Crystal	Space group	Case	Theory	Remark	Result
strontium aluminate	Pnma	Alᵢ	ML-r2SCAN with HSE06 band edges	further charges may be stable	transition level above valence band (+1/0) 6.00 eV
Zn4BeS5	I-4m2	Cl on S's site	ML-r2SCAN with HSE06 band edges	further charges may be stable	transition level above valence band (+1/0) 3.47 eV
C₇H₁₃ClOPdS	P1̄	-	ML-r2SCAN and r2SCAN+rVV10	-	static dielectric constant 3.84
a-Ta₀.₈Si₀.₂O₂.₄/GaAs stack	-	-	ML-r2SCAN with hybrid band edges	a learned potential made the glass; this method failed a lab check	electron barrier 1.24 eV
SrMg₂As₂(0001)/MgGeAs₂(001) heterojunction	-	-	ML-r2SCAN+rVV10 with HSE06 band edges	-	valence offset (film less substrate) -0.29 eV
film of crystalline NbZr on a-Al₂O₃, with 2 interfacial O atoms per nm²	-	-	ML-r²SCAN	a learned potential made the glass; this method failed a lab check	effective work function 3.71 eV
Mg₆HfTe₈	R3	-	ML-r²SCAN	without LO-TO splitting	highest zone-center phonon frequency 267 cm⁻¹
single-layer MoS₂/Sb(011̄2)	-	-	ML-r2SCAN+rVV10	-	unrelaxed work of separation 0.36 J/m²
Sb(0001) on La2O3(0001) (A-type sesquioxide structure)	-	-	ML-r2SCAN+rVV10 with HSE06 band edges	-	electron barrier 3.14 eV
CdIn₄Sb₄Se(112) slab	I4̄	-	ML-r2SCAN+rVV10	-	surface energy 0.53 J/m²
a-AlLuO₃/InGaP₂ stack	-	-	ML-r2SCAN with hybrid band edges	a learned potential made the glass; this method failed a lab check	electron barrier 2.06 eV
Ti4Al	I4/m	(101) surface	ML-r²SCAN	-	surface energy 2.08 J/m²